Ca3SnTe4MoO19 (P1) | ML-DFT-r2SCAN | bulk modulus 97 GPa